{"compound": "La7YP24N48", "space_group": "No. 12", "system": "La(N)", "method": "ML-DD-RSH-CAM", "remark": "further charges may be stable", "transition level above valence band (0/-1) [eV]": 3.88}
{"compound": "film of P63/mmc CuS(0001) on I4/mmm Ca4P2O(001)", "method": "ML-r2SCAN+rVV10 with HSE06 band edges", "remark": "this method failed a lab check", "electron barrier [eV]": 0.96}
{"compound": "LaHClF", "space_group": "R-3m", "method": "ML-r2SCAN+rVV10", "energy of formation [eV/atom]": -2.75}
{"compound": "CaTe3", "space_group": "No. 113", "system": "Li(Ca)", "method": "ML-r2SCAN with HSE06 band edges", "remark": "further charges may be stable", "transition level above valence band (0/-1) [eV]": 0.07}
{"compound": "Y17Bi6ScO36", "space_group": "No. 1", "method": "ML-DFT (r2SCAN)", "mean lattice thermal conductivity with one isotope of each element at 300 K by the Boltzmann equation in r2SCAN [W/(m K)]": 2.81}
{"compound": "SrGe2As2", "space_group": "No. 10", "system": "C(As)", "method": "ML-r2SCAN with HSE06 band edges", "remark": "further charges may be stable", "transition level above valence band (0/-1) [eV]": 0.00}
{"compound": "MgCdB4As4C2", "space_group": "No. 166", "method": "ML-DFT (r2SCAN)", "plasma frequency [eV]": 3.40}
{"compound": "A15 tungsten", "system": "single sulfur impurity atom", "method": "ML-DFT (r2SCAN)", "heat of solution from its element [eV]": 2.31}
{"compound": "Sr2SiTe2Se2", "space_group": "P21/m", "system": "(10-1) surface, from the bulk band edges", "method": "ML-r2SCAN+rVV10", "ionization energy [eV]": 4.19}
{"compound": "Sr4ZnV3O12", "space_group": "No. 139", "method": "ML-r2SCAN+U", "hole mass [m_e]": 5.9}
{"compound": "orthorhombic copper niobate(012) surface", "method": "ML-r2SCAN+U+rVV10", "surface energy [J/m2]": 1.23}
{"compound": "Rh3Pd4Zn2", "space_group": "No. 7", "method": "ML-DFT (r2SCAN)", "shear modulus [GPa]": 65}